Estimated by a model fitted to DFT

| formula | functional | remark | work of separation [J m-2] |
|---|---|---|---|
| cubic ScS (100) on pyrite-type PdAs2 (100) | surrogate r2SCAN+rVV10 | - | 1.63 |
| antifluorite Mg2Si (111) on hexagonal SrIn2P2 (0001) | surrogate r2SCAN+rVV10 | - | 1.08 |
| interface between Pt (001) and β-YF3-structured YF3 (001) | surrogate r2SCAN+rVV10 | this method failed a lab check: a work of adhesion's change between two substrates | 0.69 |
| Pm-3m TiRu(100) on Pm-3m RbCaF3(110) | surrogate r2SCAN+rVV10 | this method failed a lab check: work of separation | 1.01 |